CdSb2Si in No. 122, Cd_Sb, in the growth limit that most favours this defect
functional: ML-r2SCAN+rVV10 with HSE06 band edges
remark: further charges may be stable
energy of formation for net charge -1 with the electron chemical potential at the VBM: 2.04 eV

CuO2Y in No. 194, H_i, in the growth limit that most favours this defect
functional: ML-r2SCAN with HSE06 band edges
remark: further charges may be stable
energy of formation for net charge -1 with the electron chemical potential at the VBM: 3.88 eV

GeS7Sb4 in No. 11, Al_Ge, in the growth limit that most favours this defect
functional: ML-r2SCAN+rVV10 with HSE06 band edges
remark: further charges may be stable
energy of formation for net charge -1 with the electron chemical potential at the VBM: 2.67 eV

Ga4PSb3 in No. 215, V_Sb, in the growth limit that most favours this defect
functional: ML-r2SCAN+rVV10 with HSE06 band edges
remark: further charges may be stable
energy of formation for net charge -1 with the electron chemical potential at the VBM: 2.82 eV

O8P2SnSr in No. 15, Cl_O, in the growth limit that most favours this defect
functional: ML-r2SCAN with HSE06 band edges
remark: further charges may be stable
energy of formation for net charge -1 with the electron chemical potential at the VBM: 6.81 eV

wurtzite-stannite Cu2HgSe4Si, H_i, in the growth limit that most favours this defect
functional: ML-r2SCAN with HSE06 band edges
remark: further charges may be stable
energy of formation for net charge -1 with the electron chemical potential at the VBM: 2.65 eV

Cd2Mg2Se3Te in No. 5, La_Mg, in the growth limit that most favours this defect
functional: ML-r2SCAN+rVV10 with HSE06 band edges
remark: further charges may be stable
energy of formation for net charge -1 with the electron chemical potential at the VBM: 4.86 eV

AgInMg2Se4 in No. 121, Cd_Ag, in the growth limit that most favours this defect
functional: ML-r2SCAN+rVV10 with HSE06 band edges
remark: further charges may be stable
energy of formation for net charge -1 with the electron chemical potential at the VBM: 3.90 eV

antifluorite Na2O, H_i, in the growth limit that most favours this defect
functional: ML-r2SCAN with HSE06 band edges
remark: further charges may be stable
energy of formation for net charge -1 with the electron chemical potential at the VBM: 4.96 eV

Ba4STe3 in No. 31, K_Ba, in the growth limit that most favours this defect
functional: ML-r2SCAN+rVV10 with HSE06 band edges
remark: further charges may be stable
energy of formation for net charge -1 with the electron chemical potential at the VBM: 1.27 eV

CsErCdTe3 in Cmcm, Cd on Cs's site, in the growth that favours it most
functional: ML-r2SCAN+rVV10 with HSE06 band edges
remark: further charges may be stable
energy of formation for net charge -1 with the electron chemical potential at the VBM: 2.31 eV

Ca2HNaO9Si3 in No. 2, S_Si, in the growth limit that most favours this defect
functional: ML-r2SCAN with HSE06 band edges
remark: further charges may be stable
energy of formation for net charge -1 with the electron chemical potential at the VBM: 7.30 eV

Na6LaSb3 in R-3m, S on Sb's site, in the growth that favours it most
functional: ML-r2SCAN with HSE06 band edges
remark: further charges may be stable
energy of formation for net charge -1 with the electron chemical potential at the VBM: 2.51 eV

BiPSr2Zn in No. 11, H_i, in the growth limit that most favours this defect
functional: ML-r2SCAN+rVV10 with HSE06 band edges
remark: further charges may be stable
energy of formation for net charge -1 with the electron chemical potential at the VBM: 1.08 eV

CdBe2Se3 in Fdd2, interstitial Be, in the growth that favours it most
functional: ML-r2SCAN with HSE06 band edges
remark: further charges may be stable
energy of formation for net charge -1 with the electron chemical potential at the VBM: 6.77 eV

CdCu2GeSe4 in No. 121, Sb_Ge, in the growth limit that most favours this defect
functional: ML-r2SCAN with HSE06 band edges
remark: further charges may be stable
energy of formation for net charge -1 with the electron chemical potential at the VBM: 2.24 eV